Machine-learning estimates for known or invented materials (not first-principles results).

## amorphous Se49As40Ge11
ML-r2SCAN+D3 results
remark: a learned potential made the glass
estimated E_gap (excl. tail states): 1.6 eV

## amorphous Al0.55Sc0.23Si0.22OxNy (N/(N+O) = 0.16)
ML-HSE06 results
remark: a learned potential made the glass
estimated E_gap (incl. tail states): 4.5 eV

## amorphous Se77Ga14Ge5S4
ML-HSE06 results
remark: a learned potential made the glass
estimated E_gap (excl. tail states): 2.0 eV

## amorphous SiO2-Al2O3-Sc2O3 (25.2 mol% Al2O3 and 3.9 mol% Sc2O3, balance SiO2)
ML-r²SCAN results
remark: a learned potential made the glass
estimated E_gap (incl. tail states): 4.4 eV

## amorphous Si0.75Sr0.17Y0.08OxNy (N/(N+O) = 0.36)
ML-HSE06 results
remark: a learned potential made the glass
estimated E_gap (incl. tail states): 4.4 eV

## amorphous Si0.53Y0.29Al0.18OxNy (N/(N+O) = 0.32)
ML-r²SCAN results
remark: a learned potential made the glass
estimated E_gap (incl. tail states): 3.6 eV

## amorphous MgO-Al2O3-SiO2 (26.1 mol% SiO2 and 24.2 mol% Al2O3, balance MgO)
ML-r²SCAN results
remark: a learned potential made the glass
estimated E_gap (incl. tail states): 4.0 eV

## amorphous Sb54Y46 oxynitride with 37% N
ML-HSE06 results
remark: a learned potential made the glass
estimated E_gap (incl. tail states): 2.9 eV

## amorphous Sb56As39Ga5
ML-r2SCAN+D3 results
remark: a learned potential made the glass
estimated E_gap (excl. tail states): 1.1 eV

## amorphous As42Te36Sb22
ML-r2SCAN+D3 results
remark: a learned potential made the glass
estimated E_gap (excl. tail states): 1.0 eV

## amorphous Y2O3-SiO2-Al2O3 (35 mol% Y2O3 and 7.9 mol% Al2O3, balance SiO2)
ML-r²SCAN results
remark: a learned potential made the glass
estimated E_gap (incl. tail states): 4.6 eV

## amorphous Si0.85Al0.15OxNy (N/(N+O) = 0.2)
ML-r²SCAN results
remark: a learned potential made the glass
estimated E_gap (incl. tail states): 4.1 eV

## amorphous Se28Ga22S22Ge15As13
ML-r2SCAN+D3 results
remark: a learned potential made the glass
estimated E_gap (excl. tail states): 1.8 eV

## amorphous Sc2O3-doped SiO2 (17 mol% Sc2O3)
ML-r²SCAN results
remark: a learned potential made the glass
estimated E_gap (incl. tail states): 4.3 eV

## amorphous Se72S18Si10
ML-HSE06 results
remark: a learned potential made the glass
estimated E_gap (excl. tail states): 2.5 eV

## amorphous Sn68As32 oxynitride with 22% N
ML-r²SCAN results
remark: a learned potential made the glass
estimated E_gap (incl. tail states): 2.1 eV